1. LaWO2(O2) (P-1, No. 2): ML-r2SCAN+U phonon free energy Fph(200 K) 49.3 meV per atom